# Neural-network predictions for known or invented materials

Ti on Ta's site in ScTaO4 (P2/c) (in the growth that favours it most) was studied in ML-r2SCAN with HSE06 band edges (remark: further charges may be stable), where its defect formation enthalpy with the Fermi energy at midgap equals -0.03 eV.

An Al substitutional on Mg (Al_Mg) in SnMgAs2 (I-42d) (in the growth regime where the defect forms most readily) was studied in ML-r2SCAN+rVV10 with HSE06 band edges (remark: further charges may be stable), where its defect formation enthalpy with the Fermi energy at midgap equals 0.10 eV.

A Sn substitutional on Se (Sn_Se) in HgBe4Se4S (P42/mmc) (in the growth regime where the defect forms most readily) was studied in ML-r2SCAN+rVV10 with HSE06 band edges (remark: further charges may be stable), where its defect formation enthalpy with the Fermi energy at midgap equals 3.18 eV.

Interstitial H (H_i) in Se4Fe3 (Pnma) was studied in an ML model of the study of a defect (r2SCAN+rVV10, against HSE06's band edges) (remark: further charges may be stable), where its defect formation energy (DFE) with E_F at the center of the band gap, under defect-favoring growth conditions equals 1.36 eV.

Within ML-r2SCAN with HSE06 band edges, Si on Ga's site in Ga2S3 (P61) (in the growth that favours it most) (remark: further charges may be stable) is found to have a defect formation enthalpy with the Fermi energy at midgap of 0.63 eV.

Interstitial O in Mg2BeO3 (Imm2) (in the growth that favours it most) was studied in ML-r2SCAN with HSE06 band edges (remark: further charges may be stable), where its defect formation enthalpy with the Fermi energy at midgap equals 1.74 eV.

S on As's site in Ga2Al2As2O9 (Pbam) (in the growth that favours it most) was studied in ML-r2SCAN with HSE06 band edges (remark: further charges may be stable), where its defect formation enthalpy with the Fermi energy at midgap equals 1.81 eV.

A S substitutional on F (S_F) in orthorhombic CaKF3 (Pnma) (in the growth regime where the defect forms most readily) was studied in ML-r2SCAN with HSE06 band edges (remark: further charges may be stable), where its defect formation enthalpy with the Fermi energy at midgap equals 2.55 eV.